## trigonal Ba1 Cl2 H2 O2 Yb1 in #156
ML-r2SCAN shifted to the HSE06 gap results
ordinary-ray index of refraction at a wavelength of 589 nm: 1.8

## hexagonal As1 Na3 in #194
ML-r2SCAN shifted to the HSE06 gap results
ordinary-ray index of refraction at a wavelength of 589 nm: 3.0

## tetragonal Bi1 Hf2 Ir1 Pd2 in #122
ML-r2SCAN shifted to the HSE06 gap results
ordinary-ray index of refraction at a wavelength of 589 nm: 4.9

## tetragonal Mg1 P2 Si1 in #122
ML-r2SCAN shifted to the HSE06 gap results
ordinary-ray index of refraction at a wavelength of 589 nm: 3.0

## tetragonal As2 Be1 Mn1 Rb2 in #115
ML-r2SCAN+rVV10 shifted to the HSE06 gap results
ordinary-ray index of refraction at a wavelength of 589 nm: 3.2

## trigonal K1 Li1 Mg1 Se2 in #156
ML-r2SCAN shifted to the HSE06 gap results
ordinary-ray index of refraction at a wavelength of 589 nm: 2.1

## tetragonal Na2 O4 P1 Rb1 in #121
ML-r2SCAN+rVV10 shifted to the HSE06 gap results
ordinary-ray index of refraction at a wavelength of 589 nm: 1.6

## tetragonal Cs1 K2 P1 Se4 in #121
ML-r2SCAN+rVV10 shifted to the HSE06 gap results
ordinary-ray index of refraction at a wavelength of 589 nm: 2.2

## tetragonal Cu1 O1 Tl1 in #88
ML-r2SCAN+U shifted to the HSE06 gap results
ordinary-ray index of refraction at a wavelength of 589 nm: 3.3

## InMn2F6 in P42/mnm
ML-r2SCAN shifted to the HSE06 gap results
ordinary-ray index of refraction at a wavelength of 589 nm: 1.6

## rhombohedral Br1 I2 Na1 in #166
ML-r2SCAN+rVV10 shifted to the HSE06 gap results
ordinary-ray index of refraction at a wavelength of 589 nm: 1.7

## rhombohedral Pb2 S6 U1 Y1 in #146
ML-r2SCAN+rVV10 shifted to the HSE06 gap results
ordinary-ray index of refraction at a wavelength of 589 nm: 3.0

## tetragonal Cu8 Ge3 Mg3 S1 Se12 in #81
ML-r2SCAN shifted to the HSE06 gap results
ordinary-ray index of refraction at a wavelength of 589 nm: 3.3

## tetragonal Br5 Fr2 Sc1 in #107
ML-r2SCAN+rVV10 shifted to the HSE06 gap results
ordinary-ray index of refraction at a wavelength of 589 nm: 1.8

## tetragonal As2 Ba3 O8 in #114
ML-r2SCAN shifted to the HSE06 gap results
ordinary-ray index of refraction at a wavelength of 589 nm: 1.8

## rhombohedral Br2 O6 Zn1 in #146
ML-r2SCAN+rVV10 shifted to the HSE06 gap results
ordinary-ray index of refraction at a wavelength of 589 nm: 2.0

## trigonal Cs2 Ge1 O12 Te2 Ti1 in #149
ML-r2SCAN shifted to the HSE06 gap results
ordinary-ray index of refraction at a wavelength of 589 nm: 1.8

## tetragonal Ag1 In2 Li1 Te4 in #82
ML-r2SCAN+rVV10 shifted to the HSE06 gap results
ordinary-ray index of refraction at a wavelength of 589 nm: 3.3

## trigonal Ag1 Br6 K1 Th1 in #163
ML-r2SCAN+rVV10 shifted to the HSE06 gap results
ordinary-ray index of refraction at a wavelength of 589 nm: 1.9

## rhombohedral Co1 Ga1 O6 Sr3 in #167
ML-r2SCAN+U shifted to the HSE06 gap results
ordinary-ray index of refraction at a wavelength of 589 nm: 2.0

## Ni4Nb2O9 in P-3c1
ML-r2SCAN+U shifted to the HSE06 gap results
ordinary-ray index of refraction at a wavelength of 589 nm: 2.3

## Sr2BiTaO6 in P4mm
ML-r2SCAN shifted to the HSE06 gap results
ordinary-ray index of refraction at a wavelength of 589 nm: 2.2

## rhombohedral Cd1 Cl5 I2 Mn1 Na3 in #167
ML-r2SCAN+rVV10 shifted to the HSE06 gap results
ordinary-ray index of refraction at a wavelength of 589 nm: 1.9

## trigonal C1 Cl2 La2 in #164
ML-r2SCAN+rVV10 shifted to the HSE06 gap results
ordinary-ray index of refraction at a wavelength of 589 nm: 2.7